Estimated by a model fitted to DFT

1. TiSe(101̄0) (P6₃/mmc) on CoGa(111) (Pm3̄m): ML-estimated r²SCAN+rVV10 work of separation 2.2 J m⁻²
2. Zr₃Te(110) (I4̄) on YGe₃(010) (Cmcm): ML-estimated r²SCAN+rVV10 work of separation 4.2 J m⁻²
3. TiSi(110) (Pnma) on MgCu₂(100) (Fd3̄m): ML-estimated r²SCAN+rVV10 work of separation 2.6 J m⁻²
4. P63/mmc Ti2AlC(0001) on P63/m Ba4Ta2O9(0001): ML-estimated r²SCAN+rVV10 (remark: this method failed a lab check: work of separation) work of separation 0.5 J m⁻²
5. MnO₂(100) (P4₂/mnm) on GeSe(100) (Pnma): ML-estimated r²SCAN+rVV10 work of separation 0.6 J m⁻²
6. TiGe₂(010) (Fddd) on SrCO₃(100) (Pnma): ML-estimated r²SCAN+rVV10 (remark: this method failed a lab check: work of separation) work of separation 0.9 J m⁻²
7. Cmcm TiSi2(010) on I4/mmm Sr3Ti2O7(001): ML-estimated r²SCAN+rVV10 (remark: this method failed a lab check: work of separation) work of separation 1.2 J m⁻²
8. Hf₅Ge₃(101̄0) (P6₃/mcm) on Bi₂SiO₅(110) (Cmc2₁): ML-estimated r²SCAN+rVV10 (remark: this method failed a lab check: work of separation) work of separation 3.4 J m⁻²
9. Pa-3 PtAs2(110) on P63mc AlN(11-20): ML-estimated r²SCAN+rVV10 work of separation 1.2 J m⁻²
10. Pm-3n V3Ge(111) on I4/mmm HfH2(101): ML-estimated r²SCAN+rVV10 work of separation 3.2 J m⁻²
11. PdCu₃(100) (Pm3̄m) on ThN(111) (Fm3̄m): ML-estimated r²SCAN+rVV10 work of separation 3.7 J m⁻²
12. Ca(001) on Zr-ended SrZrO3(101) (orthorhombic perovskite structure): ML-estimated r²SCAN+rVV10 (remark: this method failed a lab check: a work of adhesion's change between two substrates) work of separation 1.1 J m⁻²
13. LaPt₂(111) (Fd3̄m) on YPt₂(111) (Fd3̄m): ML-estimated r²SCAN+rVV10 work of separation 3.8 J m⁻²
14. BaHCl(001) (P4/nmm) on MnO₂(100) (P4₂/mnm): ML-estimated r²SCAN+rVV10 work of separation 0.8 J m⁻²
15. BaAg₅(0001) (P6/mmm) on Ti₂AlN(0001) (P6₃/mmc): ML-estimated r²SCAN+rVV10 work of separation 3.2 J m⁻²
16. Cu₂HgSiSe₄(010) (Pmn2₁) on CdCl₂(0001) (R3̄m): ML-estimated r²SCAN+rVV10 work of separation 0.2 J m⁻²
17. Hf₂S(101̄2) (P6₃/mmc) on PbTe(100) (Fm3̄m): ML-estimated r²SCAN+rVV10 (remark: this method failed a lab check: work of separation) work of separation 2.2 J m⁻²
18. Zr₅Al₃C(101̄0) (P6₃/mcm) on Ac(100) (Fm3̄m): ML-estimated r²SCAN+rVV10 work of separation 2.1 J m⁻²
19. Pnma Sr3SiO(010) on Pnma BiF3(010): ML-estimated r²SCAN+rVV10 work of separation 1.7 J m⁻²
20. Ti(101̄0) (P6₃/mmc) on Ru₇B₃(101̄0) (P6₃mc): ML-estimated r²SCAN+rVV10 work of separation 6.1 J m⁻²
21. Ac(111) (Fm3̄m) on Au(111) (Fm3̄m): ML-estimated r²SCAN+rVV10 work of separation 2.7 J m⁻²
22. KHoS₂(0001) (R3̄m) on SnF₄(001) (I4/mmm): ML-estimated r²SCAN+rVV10 work of separation 0.3 J m⁻²
23. R3m NiS(10-11) on Fm-3m Ag(111): ML-estimated r²SCAN+rVV10 work of separation 1.3 J m⁻²
24. CuTe(001) (Pmmn) on ZnSiN₂(120) (Pna2₁): ML-estimated r²SCAN+rVV10 (remark: this method failed a lab check: work of separation) work of separation 0.4 J m⁻²
25. SrRuO₃(100) (Pnma) on Sr₂Nb₂O₇(010) (Cmc2₁): ML-estimated r²SCAN+rVV10 (remark: this method failed a lab check: work of separation) work of separation 1.9 J m⁻²
26. Os(0001) deposited on InTaO₄(1̄11) (wolframite type): ML-estimated r²SCAN+rVV10 (remark: this method failed a lab check: a work of adhesion's change between two substrates) work of separation 1.6 J m⁻²
27. Nb(110) (Im3̄m) on MoO₂(100) (P4₂/mnm): ML-estimated r²SCAN+rVV10 work of separation 3.3 J m⁻²
28. Pt₂Ge(101̄1) (P6̄2m) on Nb₃S₄(101̄0) (P6₃/m): ML-estimated r²SCAN+rVV10 work of separation 2 J m⁻²
29. PbSe(100) (Fm3̄m) on SrTiO₃(100) (Pm3̄m): ML-estimated r²SCAN+rVV10 work of separation 0.6 J m⁻²
30. CdTe(111)A (F4̄3m) on Rb₂O(111) (Fm3̄m): ML-estimated r²SCAN+rVV10 work of separation 0.8 J m⁻²
31. HfH₂(101) (I4/mmm) on YNi₂(110) (Fd3̄m): ML-estimated r²SCAN+rVV10 work of separation 3 J m⁻²
32. Nb₂AlC(101̄0) (P6₃/mmc) on NiBr₂(0001) (R3̄m): ML-estimated r²SCAN+rVV10 (remark: this method failed a lab check: work of separation) work of separation 0.6 J m⁻²